Predictions of a model fitted to DFT for possibly hypothetical materials.

Formula  Space group  Case  Method  Remark  Result
CaY3Mg3AlCu4  Pmma  neutral Ca vacancy, Ca-rich  ML-r2SCAN  -  E_f 1.88 eV
cubic spinel AgIn5S8  F-43m, No. 216  Cu replacing Ag (CuAg)  ML-HSE06  further charges may be stable  ε(+/0) − E_v 0.56 eV
a-Si0.23Sb0.23Se0.54  -  -  ML-r²SCAN+rVV10  a learned potential made the glass  material density 4.11 g/cm³
a-Si0.64La0.27Y0.09O1.82  -  -  an ML model of a learned potential  -  mass density ρ_m 3.71 g/cm³